Estimates, from a fitted model

For each compound: ML-estimated shear modulus [gigapascals]; ML-estimated Young modulus [GPa]; ML-estimated volume per atom [Å³]; ML-estimated thermal conductivity κ [W/(m K)]; ML-estimated formation enthalpy [eV per atom]
Ga5Ni4Pt 48.9 135 12.82 29.5 -0.50
LiNaPdC2 (P-3m1) 22.1 57 16.12 4.32 -0.07
Sn0.95Pb0.05Te2 14.0 36.1 32.1 0.95 -0.23
AlB2Mo5 (I4/mcm) 140 358 12.77 23.6 -0.37
Ir2C 130 326 11.92 27.8 0.10
Al1.02Ti3Mn0.08C1.8 122 287 12.94 27.5 -0.81
SrLa3Al6 37.1 90 24.9 8.1 -0.47
H7TiY 43.8 110 7.90 4.90 -0.35
Zr3Te5 28.1 70 28.2 4.70 -1.08
TiNi2O4 75 198 10.27 6.1 -2.13
SrCu2WO6 49.0 129 12.30 2.02 -1.96
EuTeO4 (Pnma) 47.2 121 13.63 3.03 -2.30
ZrMoGa (P6_3/mmc) 79 209 17.49 12.8 -0.44
Sr3Sb2 19.1 46.8 36.7 1.31 -1.14
CuFeP4O12 35.9 89 12.30 3.51 -2.17
YW2 66 173 19.85 21.3 0.04
Sn0.96Bi0.04AlMo2 81 209 16.70 10.9 -0.14
Fe(MnS4)2 30.5 77 19.36 2.67 -0.55
SrPO3 33.1 84 14.72 2.20 -3.07
TaTiGe 85 225 16.52 18.4 -0.57
Cd3S 16.7 44.0 22.2 13.4 -0.30
Pr0.9Nd0.1 15.2 39.0 34.6 8.1 -0.08
Ba2Ti8S7 54 134 18.58 2.62 -1.51
ScMoPd (P63/mmc) 49.8 141 17.09 26.1 -0.45
YAuCo4 54 146 14.70 15.4 -0.24
Y3BCN (P63/mmc) 77 189 16.24 13.0 -1.03
Mn2SbC 52 132 13.94 9.8 -0.03
Br4Te 5.6 14.6 35.4 0.54 -0.39
Li0.4LuAsO3.6 45.2 118 13.18 2.21 -2.62
Fe0.97Ni0.03Si 114 296 11.23 8.8 -0.39
AuMg0.05Nb0.95V 68 185 16.07 15.7 -0.13
YC0.97O0.03Br 17.6 44.8 21.5 15.8 -1.33